ML estimates for materials that may not exist

Be12Co2Ga3Mn in F-43m, no. 216 by ML-hybrid DFT (HSE06) => estimated band gap 0.00 eV
B3BrNa4O12Si3 in P-43n, no. 218 by ML-hybrid DFT (HSE06) => estimated band gap 6.96 eV